Rough figures, taken from calculations and perturbed at random.

Note that the approximate r²SCAN energy to transfer the dopant from the In₀.₅Al₀.₅As interior to the interface for Cd substituting for Al, Ga or In at the In₀.₅Al₀.₅As/In₀.₅Ga₀.₅As(001) interface (incorporated dose: 0.72x10^14 at/cm2) is -0.16 eV.
[approximate r²SCAN] The energy to transfer the dopant from the In₀.₅Ga₀.₅As interior to the interface for In₀.₅Al₀.₅As on (001) In₀.₅Ga₀.₅As with Bi substitution for As at the interface (incorporated dose: 0.72x10^14 at/cm2) is about -0.1 eV.
Our approximate r²SCAN estimate of the energy to transfer the dopant from the GaAs interior to the interface for Al₀.₂₅Ga₀.₇₅As on (001) GaAs with N substitution for As at the interface (incorporated dose: 0.78x10^14 at/cm2) is about -0.39 eV.
The predicted energy to transfer the dopant from the GaN interior to the interface for the chlorine interstitial at the interface between In₀.₂₅Ga₀.₇₅N and the GaN(0001) substrate (incorporated dose: 2.85x10^14 at/cm2), using approximate r²SCAN, is about -1.2 eV.
The energy change on moving the impurity from bulk silicon to the interface that approximate r²SCAN assigns to tellurium substituted for germanium or silicon at the interface of Si₀.₇₅Ge₀.₂₅ grown on Si(110) (incorporated dose: 1.19x10^14 at/cm2) (remark: the alloy is an ordered stand-in) is -0.06 eV.
For a system consisting of substitutional S on the As or P site at the In₀.₅Ga₀.₅As/InP(001) heterointerface (incorporated dose: 0.72x10^14 at/cm2), the approximate r²SCAN energy to transfer the dopant from the InP interior to the interface is about 0.03 eV.
Within the approximate HSE approximation, the energy to transfer the dopant from the In₀.₅Al₀.₅As interior to the interface for the copper interstitial at the interface between In₀.₅Al₀.₅As and the In₀.₅Ga₀.₅As(001) substrate (incorporated dose: 1.44x10^14 at/cm2) takes the value 0.01 eV.
Note on Br as an interstitial at the interface of Si0.75Ge0.25 on Si(001) (0.84×10¹⁴ per cm²) (remark: the alloy is an ordered stand-in): energy to transfer the dopant from the Si₀.₇₅Ge₀.₂₅ interior to the interface with approximate r²SCAN is 0.10 eV.
In the case of H as an interstitial at the interface of GaP on Si(001) (1.69×10¹⁴ per cm²), the energy to transfer the dopant from the GaP interior to the interface from approximate HSE is -0.36 eV.
With exchange and correlation described by approximate r²SCAN, the energy to transfer the dopant from the Si₀.₅Ge₀.₅ interior to the interface for S_Ge or S_Si at the Si₀.₅Ge₀.₅/Ge(001) heterointerface (incorporated dose: 0.78x10^14 at/cm2) (remark: the alloy is an ordered stand-in) is about 0.09 eV.
For the energy change on moving the impurity from bulk silicon to the interface for nitrogen occupying Ge or Si lattice sites at the interface of germanium on (110)-oriented silicon (incorporated dose: 1.59x10^14 at/cm2) (remark: another sort of site lies lower), the approximate HSE value is -0.16 eV.
In approximate r²SCAN, the energy to transfer the dopant from the Si₀.₇₅Ge₀.₂₅ interior to the interface associated with sulfur substituted for germanium or silicon at the interface of Si₀.₇₅Ge₀.₂₅ grown on Si(110) (incorporated dose: 0.6x10^14 at/cm2) (remark: the alloy is an ordered stand-in) is 0.03 eV.
Using approximate HSE, we find that the energy change on moving the impurity from bulk germanium to the interface for Na as an interstitial at the interface of Ge on Si(110) (1.59×10¹⁴ per cm²) is about 0.0 eV.
Applied to substitutional B on the Al or In site at the In₀.₅Al₀.₅As/InP(001) heterointerface (incorporated dose: 0.72x10^14 at/cm2), approximate r²SCAN gives the energy to transfer the dopant from the InP interior to the interface as -0.09 eV.
Property: energy to transfer the dopant from the In₀.₅Al₀.₅P interior to the interface; system: Mn in place of Al, Ga or In at the interface of In0.5Al0.5P on In0.5Ga0.5P(001) (1.55×10¹⁴ per cm²); approximate r²SCAN value: -0.12 eV.
In the approximate HSE description of the GaAs/Ge(001) heterojunction with Bi replacing an interfacial Ge atom (incorporated dose: 1.55x10^14 at/cm2), the energy change on moving the impurity from bulk germanium to the interface is about -0.10 eV.
[approximate HSE] The energy change on moving the impurity from bulk silicon to the interface for carbon substituted for germanium or silicon at the interface of Si₀.₅Ge₀.₅ grown on Si(001) (incorporated dose: 1.69x10^14 at/cm2) (remark: the alloy is an ordered stand-in) is about 0.0 eV.
Approximate r²SCAN puts the energy to transfer the dopant from the Al₀.₂₅Ga₀.₇₅N interior to the interface for Cu as an interstitial at the interface of Al0.25Ga0.75N on GaN(0001) (0.95×10¹⁴ per cm²) at -0.05 eV.
